# Learned estimates of DFT results for possibly hypothetical materials

formula	symmetry	system	functional	remark	result
RhGe on Ge(001)	-	-	ML-r²SCAN with HSE06 band edges	this method failed a lab check	electron barrier 0.67 eV
Nb5Si3 on Ge(111)	-	-	ML-r²SCAN with HSE06 band edges	this method failed a lab check	electron barrier 0.55 eV
Cd2As2Te	P2221	As vacancy	ML-DD-RSH-CAM	further charges may be stable	transition level above valence band (+1/0) 0.80 eV
In0.375Ga0.625As/In0.875Al0.125As on GaSb(001)	-	-	ML-HSE06 with spin–orbit coupling	this method failed a lab check	hole barrier from the first layer into the second 0.25 eV